Formula; Theory; Remark; DC dielectric constant
melt-quenched amorphous 71.4TiO2–14.3ZrO2–12.2CaO–2B2O3 (mol%); ML-DFT-r2SCAN; a learned potential made the glass; 26.1